A fitted model's guesses (not first-principles results):

Crystal	Symmetry	Case	Theory	Remark	Result
KHgSe	C2/m	-	ML-HSE06	-	estimated band gap 1.67 eV
Rb2AlH3	C2/c	-	ML-HSE06	-	estimated band gap 2.06 eV
Ga3Zn3CN5O2	P63/mmc	-	ML-r²SCAN+rVV10	-	formation energy -0.75 eV per atom
Zr3Ir2PdIn2Hf	Amm2	-	ML-r2SCAN	-	shear modulus 66 GPa
orthorhombic Nb5B6(010) on cubic ErAuSn(110)	-	-	ML-r²SCAN+rVV10 with HSE06 band edges	this method failed a lab check; 4f levels left out	electron barrier 0.18 eV
crystalline NiRh/a-ZrO2 interface	-	-	ML-r2SCAN	a learned potential made the glass; this method failed a lab check	effective work function 4.72 eV
BaGa2O(AsO4)2	C2	Ba migration by the vacancy mechanism, charge: 2, path: the easiest	ML-r²SCAN+U on a learned potential's paths	-	migration barrier 1.87 eV
Ag(001) coating on SiO2(100) (rutile structure)	-	-	ML-r²SCAN+rVV10	this method failed a lab check	work of separation 0.38 J/m²